Machine-learning estimates, not calculations

## K(110)/orthorhombic perovskite-type CaTiO$_{3}$(100) interface
estimated r2SCAN+rVV10 results
remark: this method failed a lab check: a work of adhesion's change between two substrates
work of separation: 0.71 J/m²

## 4H SiC(0001)A with a DyH$_{2}$(111) overlayer
estimated r2SCAN+rVV10 results
remark: this method failed a lab check: work of separation
work of separation: 3.15 J/m²

## Ni$_{3}$N(0001) with an Au(111) overlayer
estimated r2SCAN+rVV10 results
work of separation: 3.39 J/m²

## Rh(001) on TaN(11−20) (ε-TaN structure)
estimated r2SCAN+rVV10 results
remark: this method has passed no lab check, and failed one on pairs that react
work of separation: 3.13 J/m²

## Ag(100) with a VB$_{2}$(10-12) overlayer
estimated r2SCAN+rVV10 results
work of separation: 2.76 J/m²

## P63/mmc Ti2GaN(0001) on P3221 SiO2(10-10)
estimated r2SCAN+rVV10 results
remark: this method failed a lab check: work of separation
work of separation: 3.83 J/m²

## CrSb(0001) with a Ni$_{3}$Ge(111) overlayer
estimated r2SCAN+rVV10 results
work of separation: 2.74 J/m²

## Pm-3m HfIr3(110) on P-4m2 AlGaAs2(001) [zincblende (100)]
estimated r2SCAN+rVV10 results
remark: this method failed a lab check: work of separation
work of separation: 2.96 J/m²